SrNiN3 [C2/m] / ML-HSE06 / predicted Eg: 1.78 eV
GeTe(110) (Fm-3m) covered by TiSi(110) (Pnma) / ML-r2SCAN+rVV10 with HSE06 band edges (remark: this method failed a lab check) / n-type SBH: 0.32 eV
InSr2Sb2F [P212121], (012) slab / ML-r2SCAN+rVV10 / VBM depth below vacuum: 4.06 eV
MgS1−xTex (x = 0.5625)–HgxZn1−xTe (x = 0.0625) heterointerface (substrate: GaAs(001)) / ML-HSE06+SOC (remark: this method failed a lab check) / Ec(Hg0.0625Zn0.9375Te) - Ec(MgS0.4375Te0.5625): 0.15 eV
MgCaLi2P2 [P3m1], P monovacancy (V_P) / ML-DD-RSH-CAM (remark: further charges may be stable) / acceptor level (0/-) above Ev: 2.22 eV
SnMgAg2Se4 [I-42m] / ML-r2SCAN+rVV10 / formation energy: -0.55 eV per atom
GeS [I4/m] / ML-r2SCAN+rVV10 / electron effective mass m*: 0.54 m_0
CdGe4O2H4F2 [C2/m], Ge monovacancy (V_Ge) / ML-HSE06 (remark: further charges may be stable) / acceptor level (0/-) above Ev: 1.09 eV